Estimated by a model fitted to DFT

rhombohedral PdCoO₂(0001) with a tetragonal Ni₃P(110) overlayer by ML-estimated r2SCAN+rVV10 => interface separation energy 3.88 J/m^2